{"formula": "TiZn2 on Si(111)", "xc": "ML-r²SCAN with HSE06 band edges", "remark": "this method failed a lab check", "electron barrier [eV]": 0.35}
{"formula": "Au2Bi on ZnO(10-10)", "xc": "ML-r²SCAN with HSE06 band edges", "remark": "this method failed a lab check", "electron barrier [eV]": 0.05}
{"formula": "PdGa₅/GaN(101̄0) metal-semiconductor junction", "xc": "ML-r²SCAN with HSE06 band edges", "remark": "this method failed a lab check", "electron barrier [eV]": 1.08}
{"formula": "α-FeSi₂/α-Ga₂O₃(0001) metal-semiconductor junction", "xc": "ML-r²SCAN with HSE06 band edges", "remark": "this method failed a lab check", "electron barrier [eV]": 0.28}
{"formula": "PtTe/Si(111) metal-semiconductor junction, with Li segregated at the interface", "xc": "ML-r²SCAN with HSE06 band edges", "remark": "this method failed a lab check", "electron barrier [eV]": 0.63}
{"formula": "LaS/GaN(101̄0) metal-semiconductor junction", "xc": "ML-r²SCAN with HSE06 band edges", "remark": "this method failed a lab check", "electron barrier [eV]": 0.82}
{"formula": "Ag₃Sn/AlN(0001̄) metal-semiconductor junction", "xc": "ML-r²SCAN with HSE06 band edges", "remark": "this method failed a lab check", "electron barrier [eV]": 3.72}
{"formula": "HfAl₃/β-Ga₂O₃(100) metal-semiconductor junction", "xc": "ML-r²SCAN with HSE06 band edges", "remark": "this method failed a lab check", "electron barrier [eV]": 0.00}
{"formula": "Y₂C/Ga₂AsP(001) metal-semiconductor junction", "xc": "ML-r²SCAN with HSE06 band edges", "remark": "this method failed a lab check", "electron barrier [eV]": 0.65}
{"formula": "TaMoN on InGaAs2(001)", "xc": "ML-r²SCAN with HSE06 band edges", "remark": "this method failed a lab check", "electron barrier [eV]": -0.11}
{"formula": "Nb₃Te₄/InGaP₂(110) metal-semiconductor junction", "xc": "ML-r²SCAN with HSE06 band edges", "remark": "this method failed a lab check", "electron barrier [eV]": 0.93}
{"formula": "La₄Rh₃/N-terminated diamond(100) metal-semiconductor junction", "xc": "ML-r²SCAN with HSE06 band edges", "remark": "this method failed a lab check", "electron barrier [eV]": 3.48}
{"formula": "IrGa/6H-SiC(0001̄) metal-semiconductor junction", "xc": "ML-r²SCAN with HSE06 band edges", "remark": "this method failed a lab check", "electron barrier [eV]": 1.11}
{"formula": "WC on Ge(001)", "xc": "ML-r²SCAN with HSE06 band edges", "remark": "this method failed a lab check", "electron barrier [eV]": 0.56}
{"formula": "Sc/GaN(0001̄) metal-semiconductor junction", "xc": "ML-r²SCAN with HSE06 band edges", "remark": "this method failed a lab check", "electron barrier [eV]": 0.28}
{"formula": "TiAl₂/InAlAs₂(001) metal-semiconductor junction", "xc": "ML-r²SCAN with HSE06 band edges", "remark": "this method failed a lab check", "electron barrier [eV]": 0.42}
{"formula": "MoAl₅/Ga₂AsP(001) metal-semiconductor junction", "xc": "ML-r²SCAN with HSE06 band edges", "remark": "this method failed a lab check", "electron barrier [eV]": 0.94}
{"formula": "Ti₃Ga/3C-SiC(100) metal-semiconductor junction", "xc": "ML-r²SCAN with HSE06 band edges", "remark": "this method failed a lab check", "electron barrier [eV]": 0.17}
{"formula": "NiSi/N-terminated diamond(100) metal-semiconductor junction", "xc": "ML-r²SCAN with HSE06 band edges", "remark": "this method failed a lab check", "electron barrier [eV]": 3.14}
{"formula": "ZrIr₃/β-Ga₂O₃(2̄01) metal-semiconductor junction", "xc": "ML-r²SCAN with HSE06 band edges", "remark": "this method failed a lab check", "electron barrier [eV]": 0.13}
{"formula": "Ni₃Al/ZnO(0001) metal-semiconductor junction", "xc": "ML-r²SCAN with HSE06 band edges", "remark": "this method failed a lab check", "electron barrier [eV]": -0.55}
{"formula": "TaPt₃/diamond(100) metal-semiconductor junction", "xc": "ML-r²SCAN with HSE06 band edges", "remark": "this method failed a lab check", "electron barrier [eV]": 4.30}
{"formula": "PdGa/Si(100) metal-semiconductor junction, with Hf segregated at the interface", "xc": "ML-r²SCAN with HSE06 band edges", "remark": "this method failed a lab check", "electron barrier [eV]": 0.49}
{"formula": "Ni₃Sn₄/InAlAs₂(001) metal-semiconductor junction", "xc": "ML-r²SCAN with HSE06 band edges", "remark": "this method failed a lab check", "electron barrier [eV]": 0.62}
{"formula": "La₅Si₃/CdS(0001̄) metal-semiconductor junction", "xc": "ML-r²SCAN with HSE06 band edges", "remark": "this method failed a lab check", "electron barrier [eV]": -0.13}
{"formula": "Ti2Pd3 on H-terminated diamond(001)", "xc": "ML-r²SCAN with HSE06 band edges", "remark": "this method failed a lab check", "electron barrier [eV]": 4.73}
{"formula": "LuB₂/Si(110) metal-semiconductor junction", "xc": "ML-r²SCAN with HSE06 band edges", "remark": "this method failed a lab check", "electron barrier [eV]": 0.49}
{"formula": "CoSi on AlGaN2(10-10)", "xc": "ML-r²SCAN with HSE06 band edges", "remark": "this method failed a lab check", "electron barrier [eV]": 1.64}
{"formula": "ScCo2 on 4H-SiC(000-1)", "xc": "ML-r²SCAN with HSE06 band edges", "remark": "this method failed a lab check", "electron barrier [eV]": 1.34}
{"formula": "TaIr₃/InGaAs₂(001) metal-semiconductor junction", "xc": "ML-r²SCAN with HSE06 band edges", "remark": "this method failed a lab check", "electron barrier [eV]": 0.01}
{"formula": "TaRu/ZnTe(110) metal-semiconductor junction", "xc": "ML-r²SCAN with HSE06 band edges", "remark": "this method failed a lab check", "electron barrier [eV]": 0.93}
{"formula": "RuAl/Si(110) metal-semiconductor junction", "xc": "ML-r²SCAN with HSE06 band edges", "remark": "this method failed a lab check", "electron barrier [eV]": 0.64}